According to ML-r2SCAN+U, CdMn$_{2}$GeO$_{6}$ (R3) (at a temperature of 300 K) has an isotopically pure lattice thermal conductivity of 6.8 W/m·K.

According to ML-r²SCAN, Y$_{2}$ScGa$_{3}$O$_{9}$ (P6$_{3}$cm) (temperature: 300) has a Tr(κ$_{L}$)/3 of the isotopically pure material at 300 K (BTE, r2SCAN functional) of 10.9 W/m·K.